ML estimates for possibly hypothetical materials (not first-principles results):

| compound | symmetry | functional | hole mass [m_e] |
|---|---|---|---|
| monoclinic K₂Zr₂ZnSe₆ | C2/m | ML-r2SCAN+rVV10 | 0.63 |
| triclinic LiCaHoB₃Te₂Se | P1̄ | ML-r2SCAN+rVV10 | 0.69 |
| triclinic Ge₁₈H₁₂Br₂N₂Au | P1̄ | ML-r2SCAN+rVV10 | 1.38 |
| rhombohedral Na₂Hf(BO₃)₂ | R3̄m | ML-DFT-r2SCAN | 1.64 |
| Li2SnBr6 | R-3 | ML-r2SCAN+rVV10 | 2.21 |
| rhombohedral Mg₈AlV₁₅O₃₂ | R3̄m | ML-r2SCAN+U | 9.5 |
| monoclinic Hg₁₁Ga₄N₄Br₁₆ | C2/m | ML-r2SCAN+rVV10 | 3.7 |
| BiAuOS | P21 | ML-DFT-r2SCAN | 1.15 |
| rhombohedral Ta₂S₃(SeS₄)₂ | R3̄m | ML-r2SCAN+rVV10 | 1.75 |
| cubic K₇Rb₆CdBr₁₅ | P2₁3 | ML-r2SCAN+rVV10 | 15.7 |
| monoclinic Zn₃As₂O₈ | P2₁/c | ML-DFT-r2SCAN | 4.0 |
| orthorhombic AgInGeS₃ | Pnma | ML-DFT-r2SCAN | 1.07 |
| triclinic Ca₈Sn₃Ge₂Pb₁₂S₂₅ | P1̄ | ML-DFT-r2SCAN | 0.41 |
| monoclinic Ag₂HgSiTe₃Se | Cm | ML-r2SCAN+rVV10 | 0.53 |
| orthorhombic Ra₃Zn₆PbC₄O₁₃ | Pna2₁ | ML-DFT-r2SCAN | 3.4 |
| monoclinic Mn₂Sn(P₂O₇)₂ | C2/c | ML-r2SCAN+U | 13.4 |